Approximate values from a learned model for real and hypothetical materials (not first-principles results)

At the ML-r²SCAN+rVV10 with HSE06 band edges level, the tantalum nitride (10-11) (P-6m2)/tetragonal Ag2BaGeS4(001) contact (remark: this method failed a lab check) shows an n-type Schottky barrier of 0.70 eV.